Estimated by a model fitted to DFT

Formula	Method	Remark	Result
Fd-3m LaNi2(111) on I4/mmm NbGa3(001)	surrogate r2SCAN+rVV10	-	interface separation energy 2.38 J/m²
film of trigonal IrGe4(10-11) on cubic PbSe(100)	surrogate r2SCAN+rVV10	this method failed a lab check: work of separation	interface separation energy 0.78 J/m²
film of rutile-type RuO2(100) on hexagonal TlInS2(10-12)	surrogate r2SCAN+rVV10	this method failed a lab check: work of separation	interface separation energy 0.72 J/m²
film of tetragonal Ti5Si4(001) on trigonal Ta2C(10-10)	surrogate r2SCAN+rVV10	-	interface separation energy 4.74 J/m²
film of tetragonal CuAl2(101) on rock-salt NiO(100)	surrogate r2SCAN+rVV10	this method failed a lab check: work of separation	interface separation energy 1.21 J/m²
Be(0001)/Ti-ended PbTiO3(100) stack	surrogate r2SCAN+rVV10	this method failed a lab check: a work of adhesion's change between two substrates	work of interfacial separation per unit area 1.18 J/m²
film of hexagonal FeSn(20-21) on β-Co(111)	surrogate r2SCAN+rVV10	-	interface separation energy 3.06 J/m²
Cu(111) on W-ended W2B(001) (CuAl2 structure)	surrogate r2SCAN+rVV10	this method has passed no lab check, and failed one on pairs that react	work of interfacial separation per unit area 4.38 J/m²
film of face-centered cubic Pt(111) on cubic RuSi(100)	surrogate r2SCAN+rVV10	this method failed a lab check: work of separation	interface separation energy 4.13 J/m²
film of tetragonal Na2HgO2(001) on cubic CsHgF3(100)	surrogate r2SCAN+rVV10	-	interface separation energy 1.02 J/m²
P21/m MoTe2(001) on P42/mnm MoO2(100)	surrogate r2SCAN+rVV10	-	interface separation energy 0.32 J/m²
film of cubic ScPt(111) on body-centered cubic Ta(100)	surrogate r2SCAN+rVV10	-	interface separation energy 3.97 J/m²
film of hexagonal MoN(10-10) on rhombohedral BaTiO3(11-20)	surrogate r2SCAN+rVV10	this method failed a lab check: work of separation	interface separation energy 2.07 J/m²
P-3m1 La2O2Se(0001) on P-3m1 Mg3Sb2(10-11)	surrogate r2SCAN+rVV10	-	interface separation energy 0.71 J/m²
film of monoclinic BiVO4(11-1) on orthorhombic RuSb2(010)	surrogate r2SCAN+rVV10	-	interface separation energy 0.44 J/m²
film of hexagonal Na3P(10-10) on rhombohedral LiCoO2(0001)	surrogate r2SCAN+rVV10	-	interface separation energy 0.93 J/m²
film of MgCu2-type HfMo2(100) on tetragonal SrS2(001)	surrogate r2SCAN+rVV10	this method failed a lab check: work of separation	interface separation energy 3.33 J/m²
film of orthorhombic InBr(110) on cubic SrF2(110)	surrogate r2SCAN+rVV10	-	interface separation energy 0.4 J/m²
film of monoclinic TiO(20-1) on hexagonal Co(0001)	surrogate r2SCAN+rVV10	-	interface separation energy 3.49 J/m²
film of orthorhombic MoP2(010) on rhombohedral Sr2NI(10-11)	surrogate r2SCAN+rVV10	this method failed a lab check: work of separation	interface separation energy 0.7 J/m²
film of cubic CuCl(110) on orthorhombic BaAu2P4(001)	surrogate r2SCAN+rVV10	-	interface separation energy 0.77 J/m²
Im-3m Mo(110) on I-42d ZnGeAs2(110)	surrogate r2SCAN+rVV10	this method failed a lab check: work of separation	interface separation energy 2.88 J/m²
film of monoclinic Co2Al9(011) on α-Ti3SiC2(0001)	surrogate r2SCAN+rVV10	-	interface separation energy 3.89 J/m²
film of oP10-CrB4(100) on rhombohedral perovskite LaCuO3(01-12)	surrogate r2SCAN+rVV10	-	interface separation energy 5.28 J/m²
Pm-3n V3Sn(110) on C2/m Nb2Se(001)	surrogate r2SCAN+rVV10	-	interface separation energy 3 J/m²
film of cubic Na2Se(111) on cubic Ge(100)	surrogate r2SCAN+rVV10	-	interface separation energy 0.57 J/m²
film of hexagonal PtSb(10-10) on cubic LaPd3(100)	surrogate r2SCAN+rVV10	-	interface separation energy 2.46 J/m²
film of cubic ScS(100) on rhombohedral Bi2Se3(0001)	surrogate r2SCAN+rVV10	this method failed a lab check: work of separation	interface separation energy 0.7 J/m²
Pd(111)/WO3(−101) stack	surrogate r2SCAN+rVV10	this method failed a lab check: a work of adhesion's change between two substrates	work of interfacial separation per unit area 0.58 J/m²
film of monoclinic Pt5Se4(001) on γ-Ni(111)	surrogate r2SCAN+rVV10	-	interface separation energy 2.39 J/m²
film of hexagonal Ti2InN(0001) on orthorhombic Ta5B6(010)	surrogate r2SCAN+rVV10	-	interface separation energy 5.91 J/m²
R-3m SrCN2(01-12) on Pnma SnS(100)	surrogate r2SCAN+rVV10	-	interface separation energy 0.39 J/m²